Properties predicted by machine learning for possibly hypothetical materials (not simulated directly).

Within ML-r²SCAN, LaIr2/GaN(000-1) is found to have a γ_int of 1.24 J/m2.

Within ML-r²SCAN, BeZn2P2 (P1) (temperature: 300) is found to have an isotopically pure average lattice thermal conductivity at 300 K (r2SCAN, BTE) of 4.0 W/m·K.